Output of a DFT surrogate (not first-principles results).

Formula & Symmetry & Method & Result \\
\hline
BaGe2F6 & C2/m & ML-r2SCAN and r2SCAN+rVV10 & high-frequency relative permittivity 2.6 \\
SnCrInF$_{6}$ & P3m1, No. 156 & ML-hybrid DFT (HSE06) & high-frequency relative permittivity 3.2 \\
SnF$_{3}$ & C2/c, No. 15 & ML-r2SCAN+U and HSE06 & high-frequency relative permittivity 2.6 \\
HgZrGeO5 & P-1 & ML-hybrid DFT (HSE06) & high-frequency relative permittivity 4.0 \\
SnSc$_{5}$La$_{3}$O$_{14}$ & P321, No. 150 & ML-r2SCANh & high-frequency relative permittivity 4.1 \\
BiY$_{3}$As$_{2}$O$_{12}$ & I-42d, No. 122 & ML-DFT (r2SCAN) & electronic dielectric permittivity ε$_{el}$ (r2SCAN meta-GGA) 4.3 \\
ZnTe$_{2}$ & P-42$_{1}$m, No. 113 & ML-DFT (r2SCAN) & electronic dielectric permittivity ε$_{el}$ (r2SCAN meta-GGA) 10 \\
BBr3 & C2/m & ML-hybrid DFT (HSE06) & high-frequency relative permittivity 3.0 \\
Mg3Sc4SnPt4 & I-42m & ML-DFT (r2SCAN) & electronic dielectric permittivity ε$_{el}$ (r2SCAN meta-GGA) 16 \\
SnAl$_{2}$S$_{4}$ & Fddd, No. 70 & ML-hybrid DFT (HSE06) & high-frequency relative permittivity 6.2 \\
SnBiO$_{4}$ & P-1, No. 2 & ML-hybrid DFT (HSE06) & high-frequency relative permittivity 5.2 \\
Ca$_{6}$PN$_{2}$Br$_{3}$ & Cm, No. 8 & ML-hybrid DFT (HSE06) & high-frequency relative permittivity 4.7 \\